Estimates, from a fitted model

Table. ML-estimated band gap [eV].
TbCsSm4S8 is 2.07
Cs3Ag9(PSe4)4 is 1.99
CeHg3P3 is 0.48
Rb2In2.55Ga0.45CuSe6 is 1.62
InAlSeS2 is 2.72
NbTe0.03Se0.97Cl3 is 1.41
Zn1.78Cd1.22P2 is 1.04
K2Li3Mg5Sb2As3 is 1.12
Al0.64In0.117C0.013Ga0.23N is 4.20
ZnY2Ti3O10 is 3.34
Sr0.95Ca0.05CrF4 is 4.74
Nd2S0.97Pd0.03O2 is 4.13
La0.04Y1.96O3 is 5.73
K0.02GdCs0.98Te4 [P4/nbm, tetragonal] is 0.96
Mg1.97Cd0.03SiS4 is 4.12
(NH4)2Mo2O7 is 3.93
Nd2Cu0.94Ni0.06O4 is 1.69
PS3.96AuCl0.04 is 1.95
Rb2Zn2Mo0.01Cr2.99O12 is 2.19
SrCa2Ti2H13.7F0.3 is 2.24
EuAl2Te4 is 1.87
MnSiNi2O6 is 2.04
CeNi0.01B4.99H7NO15 [P2_1/c, monoclinic] is 3.77
Sr2.7Ca0.3CuIrO6 [C2/c, monoclinic] is 0.69
Rb0.5Na0.5F [Fm-3m, cubic] is 10.23
Bi0.98Y0.02FeO3 is 2.27
HgRh1.88Al0.12O4 is 1.72
Co0.98Fe2.01Se0.32S3.68 is 0.35
Ag18P3WI3O18 is 2.23
RbCd4Ga5Te12 is 1.60
Bi0.99Sm0.01B3O6 is 4.52
K0.03Li2.97TaO4 [P2/c, monoclinic] is 4.93